Machine-learning estimates, not calculations

Formula  Theory  W_sep [J m-2]
Fm-3m Ir2P (111)/Pm-3m TiIr3 (110) junction  estimated r2SCAN+rVV10  4.12
Cmcm CaAg (010)/Fm-3m Co2MnSi (211) junction  estimated r2SCAN+rVV10  2.49
P4132 Mo3Al2C (100)/Pm-3m Sc3InN (100) junction  estimated r2SCAN+rVV10  3.92
Cmcm ScGe (010)/P63/mmc Ti (0001) junction  estimated r2SCAN+rVV10  2.77